Rough figures, taken from calculations and perturbed at random

Calculations on tantalum substituting for hafnium beside lanthanum substituting for hafnium in m-HfO2 with approximate HSE06 (remark: the host may rearrange around La_Hf–Ta_Hf(+2); the host may rearrange around La_Hf(+1)) yield a complex binding energy for total charge +2 of -0.01 eV.